Machine-learning estimates, not calculations

theta-aluminium oxide, sodium–selenium complex (Na(Al)–Se(O)) by ML-predicted HSE06 => E_bind for Na(Al)[+] + Se(O)[3+] -> (Na(Al)-Se(O))[4+] (positive if bound) 4.96 eV
4H-SiC [P63mc], Cl on C's site next to Te on C's site by estimated HSE06 (remark: shallow levels aren't counted) => E(-/0) - E_VBM 2.86 eV
HfO2 [Pca21], K on Hf's site next to P on O's site by ML-estimated HSE06 => E_bind for K(Hf)[3-] + P(O)[3+] -> (K(Hf)-P(O))[0] (positive if bound) 2.98 eV
wurtzite gallium(III) nitride, tin–beryllium complex (Sn(Ga)–Be(i)) by ML-HSE06 => E_bind for Sn(Ga)[+] + Be(i)[2+] -> (Sn(Ga)-Be(i))[3+] (positive if bound) -1.06 eV
bixbyite indium sesquioxide [Ia-3], nitrogen–strontium complex (N(O)–Sr(In)) by estimated HSE06 => E_bind for N(O)[2+] + Sr(In)[-] -> (N(O)-Sr(In))[+] (positive if bound) 1.27 eV